Surrogate-model predictions

Calculations on Li on the Al sublattice immediately neighbouring K at an interstitial site in θ-Al2O3 with ML-estimated HSE06 (remark: shallow levels aren't counted) yield a 0/-1 ionization level above the VBM of 1.08 eV.

Calculations on the Fe_i-Na_i complex in c-Si with ML-predicted HSE06 yield an energy released by the reaction Fe_i(0) + Na_i(+1) → Fe_i–Na_i(+1) of 0.15 eV.

Calculations on an interstitial vanadium atom neighboring a Cu substitutional on C in 4H-SiC with ML-HSE06 yield a binding energy (positive if they attract) (Cu_C(-2) + vanadium_i(0) → Cu_C–vanadium_i(-2)) of 2.38 eV.

With ML-predicted DFT-HSE06, we obtain for a pair made of a copper interstitial and a vanadium interstitial in monoclinic hafnium oxide [#14] (remark: shallow levels aren't counted) an ε(-/0) − Ev of 4.93 eV.

With estimated HSE06, we obtain for a single Be interstitial directly beside Mn occupying one Al site in zinc-blende AlAs [F-43m] a binding energy (positive if they attract) (Mn_Al(-1) + Be_i(0) → Mn_Al–Be_i(-1)) of 0.43 eV.

Calculations on the N interstitial [+1] in BeO [P63mc] (wurtzite) with ML-HSE06 yield a rate-limiting migration barrier of 2.3 eV.

With surrogate HSE06, we obtain for N on the O sublattice and a single Zn atom replacing O on neighbouring sites in InGaZnO4 [P2/m] (an ordered alloy) a binding energy of the pair in charge state -1 of 0.75 eV.

Calculations on C on O's site next to Lu on In's site in bixbyite In2O3 [Ia-3] with surrogate HSE06 (remark: shallow levels aren't counted) yield a ε(+6/+4) above the valence band maximum of 1.43 eV.

With ML-HSE06, we obtain for the Li_i-Na_i pair in wurtzite GaN a defect-pair binding energy for Li_i(+1) + Na_i(+1) → Li_i–Na_i(+2) of -0.29 eV.

With surrogate r2SCAN, we obtain for N_i in the +3 charge state in YOF [R-3m] (rhombohedral) a rate-limiting migration barrier of 1.16 eV.

With ML-estimated HSE06, we obtain for diffusing F interstitials [+1] in SiO2 [P3221] (α-quartz) a kinetic barrier to long-range diffusion of 1.56 eV.

Calculations on the first-neighbour pair formed by Ta substituting for Zr and Ti at a site normally held by Zr in monoclinic ZrO2 with ML-estimated HSE06 yield a defect-pair binding energy for Ta_Zr(+1) + Ti_Zr(-1) → Ta_Zr–Ti_Zr(0) of 0.28 eV.

With surrogate HSE06, we obtain for Si on the N site next to Y in place of one Al atom in wurtzite AlN [P63mc] an energy gain upon Si_N(+3) + Y_Al(0) → Si_N–Y_Al(+3) of 1.19 eV.

Calculations on substitutional F on the S sublattice diffusing with a S vacancy in charge state +1 in ZnS (zinc-blende) with surrogate HSE06 yield a migration barrier of 2.68 eV.

With estimated HSE06, we obtain for Li occupying one B site and Mg occupying one B site on neighbouring sites in h-BN [P63/mmc] (remark: shallow levels aren't counted) a transition level above valence band (-1/-2) of 3.23 eV.

Calculations on a substitutional Ag impurity at the In site adjacent to a vanadium interstitial defect in InP with ML-HSE yield a binding energy (neutral defects, positive if bound) of 2.93 eV.